Estimates, from a fitted model

# ML-estimated volume per atom [Å³]; ML-estimated Debye temperature [kelvin]; ML-estimated volume modulus [GPa]; ML-estimated point of fusion [kelvins]
Sn₆H₄BrN₅O₂ | 16.39 251 36 880
Al₁.₇₂As₀.₂₆Se₁.₂S₁.₈ | 24.0 265 29 1186
CsFeH5OF4 | 12.28 264 23 562
orthorhombic GaSiP₃ (Pnma) | 18.29 444 80 1181
NaCa₂LaTi₄O₁₂ | 11.55 602 170 1907
CoV6ON2H6I (P21/c) | 10.60 428 80 1380
Cs₂KSc₀.₉₇Mn₀.₀₃F₆ | 19.34 265 37 1212
Sr₂V₂H₈C₂N₂O₇ | 10.54 375 43 894
CsSc₂Se₆ | 27.6 203 33 1248
Ag₃As₀.₅₄Sb₀.₄₆S₃ | 21.4 135 30 756
Er2Ag4Ge2Fe | 18.49 232 100 1253
hexagonal CeZn₃Rh₂ (P6/mmm) | 16.98 275 120 1403
BaBi₂BrFeO₅ | 18.08 223 52 1326
DyCRh₃ | 14.06 338 200 1822
CsZnAsSe3 | 30.7 152 17 867
Cs₉Mn₃P₈O₂₈F | 17.73 277 38 1161